# A fitted model's guesses for real and hypothetical materials

With ML-r2SCAN with HSE06 band edges, we obtain for a Se vacancy (V_Se) in Ag1 Cl1 Se1 Sr1 in P4/nmm, tetragonal (growth conditions giving the lowest defect formation energy) (remark: further charges may be stable) a defect formation energy at the valence band maximum (q = -1) of 4.32 eV. Calculations on an As vacancy (V_As) in As5 Ga4 Sb1 Sr3 in P63/mmc, hexagonal (growth conditions giving the lowest defect formation energy) with ML-r2SCAN+rVV10 with HSE06 band edges (remark: further charges may be stable) yield a defect formation energy at the valence band maximum (q = -1) of 1.95 eV.